Approximate values from a learned model for possibly hypothetical materials

Calculations on In1 Nb1 O6 Sr2 (space group R3̄, #148) with ML-HSE06 hybrid DFT yield a predicted band gap of 5.33 eV. Calculations on S2 Sc1 Tl1 (space group Cm, #8) with ML-HSE06 hybrid DFT yield a predicted band gap of 1.57 eV. Calculations on Au1 F3 H9 N1 Sb11 (space group P1̄, #2) with ML-HSE06 hybrid DFT yield a predicted band gap of 0.72 eV. With ML-HSEsol, we obtain for Cl2 Hg1 O2 Sr2 (space group C2/m, #12) a predicted band gap of 4.81 eV. Calculations on K1 Na1 O7 P2 Zn1 (space group P2₁/c, #14) with ML-HSE06 hybrid DFT yield a predicted band gap of 6.33 eV. Calculations on Er211 (space group Pnma, #62) with ML-HSE06 hybrid DFT (remark: 4f levels left out) yield a predicted band gap of 3.76 eV. With ML-HSE06 hybrid DFT, we obtain for TlCoIrCl6 (space group C2) a predicted band gap of 3.32 eV. With ML-GW (G₀W₀@r²SCAN), we obtain for Nb1 O4 Rh1 (space group P1̄, #2) a predicted band gap of 1.70 eV. Calculations on Al6 Br2 Eu5 Mn5 O18 (space group C222₁, #20) with ML-HSE06 hybrid DFT yield a predicted band gap of 2.20 eV. Calculations on Ba2 H2 Mg1 O2 (space group I4/mmm, #139) with ML-HSE06 hybrid DFT yield a predicted band gap of 3.73 eV. Calculations on C7 Fe1 Mo3 Pt1 Th3 Y2 (space group P4/mmm, #123) with ML-HSE06 hybrid DFT yield a predicted band gap of 0.00 eV. With ML-HSE06 hybrid DFT, we obtain for Ca1 Ge1 S4 Sr1 (space group C2, #5) a predicted band gap of 3.52 eV. Calculations on Ag1 Ba4 Ca2 Nd1 O24 Ti8 (space group Pm, #6) with ML-HSE06 hybrid DFT (remark: 4f levels left out) yield a predicted band gap of 3.35 eV. Calculations on C₂H₁₀MoN₂O₁₀Lu₂ (space group C2/c, #15) with ML-HSE06 hybrid DFT yield a predicted band gap of 5.31 eV. Calculations on Cu2ZrO5 (space group C2/m) with ML-HSE06 hybrid DFT yield a predicted band gap of 1.74 eV. Calculations on Al2 Au1 Co3 N3 Ti6 (space group P3m1, #156) with ML-HSE06 hybrid DFT yield a predicted band gap of 0.00 eV. With ML-HSE06 hybrid DFT, we obtain for Eu1 Nb8 O14 (space group Pbam, #55) a predicted band gap of 0.30 eV. Calculations on Na6CoCl8 (space group Fm-3m) with ML-HSE06 hybrid DFT yield a predicted band gap of 4.42 eV. With ML-HSE06 hybrid DFT, we obtain for Mg1 Se4 Y2 (space group Cmcm, #63) a predicted band gap of 1.86 eV. Calculations on Be1 I12 Sm6 (space group R3̄, #148) with ML-HSE06 hybrid DFT (remark: 4f levels left out) yield a predicted band gap of 0.81 eV. With ML-HSE06 hybrid DFT, we obtain for Bi36 Mo5 O72 Ta1 (space group P1̄, #2) a predicted band gap of 0.82 eV. Calculations on F8 Nb2 Ti1 (space group C2/m, #12) with ML-HSE06 hybrid DFT yield a predicted band gap of 1.26 eV. With ML-HSE06 hybrid DFT, we obtain for Ga2 Ge1 Se4 (space group R3̄m, #166) a predicted band gap of 0.88 eV. Calculations on strontium tungstate (space group Immm, #71) with ML-HSE06 hybrid DFT yield a predicted band gap of 5.60 eV.